SiO₂/HfO₂ (amorphous, oxide dipole layer with Ga/Ge = 50/50) by ML-r²SCAN (remark: a learned potential made the glass; this method failed a lab check; the HfO2 is largely crystalline) → ΔVT 0.069 V
amorphous La79Zr21 oxide by ML-r²SCAN with HSE06's shift (remark: a learned potential made the glass; this method failed a lab check) → predicted Tauc optical gap 5.05 eV
orthorhombic La₂Yb₂Ag₃Sn₄Te₁₃ (Cmm2) by ML-HSE → predicted VBM–CBM gap 0.00 eV
indium(III) selenide (101̄0)/arsenic pentoxide (110) interface by ML-r²SCAN+rVV10 (remark: this method failed a lab check) → work of separation per unit area 0.85 J/m2
cubic SrZr₃O₄F₆ (Fm3̄m) by ML-r²SCAN → total (electronic + ionic) dielectric constant 16.4
monoclinic Ce₈O₃Hf₂ (C2/m) by ML-r²SCAN → intrinsic resistivity at 300 K 131 uOhm cm
1L molybdenum disulfide contacted by nickel disilicide (111) by ML-r²SCAN+rVV10 with HSE06 band edges (remark: this method failed a lab check) → n-type Schottky barrier 0.50 eV
SrEr6S8 (Fm-3m) by ML-GGA-PBEsol → intrinsic resistivity at 300 K 20.8 uOhm cm